K2NaNb3S6(10-1) (P21/c, No. 14), from the bulk band edges by ML-r²SCAN+rVV10 → ionization potential 3.22 eV
BaSn0.5Ge0.5O3/NaTa0.5Sb0.5O3 on AgNbO3(001) by an ML model of a dielectric-dependent hybrid + spin-orbit coupling (remark: this method failed a lab check) → conduction band discontinuity ΔE_c (positive if higher in the second layer) 2.69 eV
HfO2(010) [Pbca]/GeSb2Te4(0001) [R-3m] interface by ML-r²SCAN+rVV10 (remark: this method failed a lab check) → interface separation energy 0.38 J m-2
TaCd2Ga2Ag5Te10(151) (C2221, No. 20), from the bulk band edges by ML-DFT-r2SCAN → ionization potential 5.17 eV